Surrogate-model predictions for real and hypothetical materials (not simulated directly):

compound	method	result
AgAlO2(10-10) (P63/mmc) covered by GaSb(110) (F-43m)	ML-r²SCAN+rVV10 with HSE06 band edges	VBM of GaSb relative to AgAlO2 2.28 eV
AgInS2(101) (I-42d) covered by BaSe3(001) (P-421m)	ML-r²SCAN+rVV10 with HSE06 band edges	VBM of BaSe3 relative to AgInS2 -0.27 eV